These calculated values have been blurred a little, so none is exact

approximate HSE run on alpha-quartz silica (space group P3_221), As incorporated on the Si sublattice paired with C incorporated on the O sublattice (remark: As_Si–C_O can rearrange into a lower defect) finished: pair binding energy for neutral pair from neutral constituents (positive if bound) = 3.66 eV
approximate HSE run on HZO (HfZrO4) (space group Pc), Al incorporated on the Hf sublattice paired with Ta incorporated on the Hf sublattice, an ordered alloy finished: pair binding energy for Fermi level in the middle of the gap (positive if bound) = 0.53 eV
approximate HSE run on 4H-silicon carbide, B incorporated on the Si sublattice paired with Ga incorporated on the Si sublattice finished: pair binding energy for neutral pair from neutral constituents (positive if bound) = -0.07 eV
approximate r²SCAN run on hafnium oxide (HfO2) (space group Pca2_1), vacancy-assisted diffusion of substitutional Ta on Hf sites, polar orthorhombic, charge state -3 finished: E_m along [0 0 1] = 2.57 eV
approximate HSE run on alpha-alumina (space group R-3c), F incorporated on the O sublattice paired with La incorporated on the Al sublattice finished: pair binding energy for F_O^{+1} + La_Al^{+1} ⇌ (F_O–La_Al)^{+2} (positive if bound) = -0.28 eV
approximate HSE run on β-gallium oxide (space group C2/m), Hf incorporated on the Ga sublattice paired with N incorporated on the O sublattice finished: pair binding energy for Hf_Ga^{+1} + N_O^{+2} ⇌ (Hf_Ga–N_O)^{+3} (positive if bound) = -1.29 eV
approximate HSE run on wurtzite GaN (space group P63mc), C on Ga's site next to Li on Ga's site finished: (0/-1) CTL below the CBM = 1.61 eV
approximate HSE run on cadmium telluride (CdTe) (space group F-43m), Pt hopping between interstitial positions, zinc-blende, charge state 0 finished: E_m (3D) = 0.84 eV
approximate HSE run on cubic indium oxide, N incorporated on the O sublattice paired with a vacancy on the O sublattice finished: pair binding energy for neutral pair from neutral constituents (positive if bound) = 1.87 eV
approximate HSE run on monoclinic ZrO2 (space group P21/c), Ga on Zr's site next to Si on Zr's site finished: pair binding energy for Ga_Zr^{-1} + Si_Zr^{0} ⇌ (Ga_Zr–Si_Zr)^{-1} (positive if bound) = 0.44 eV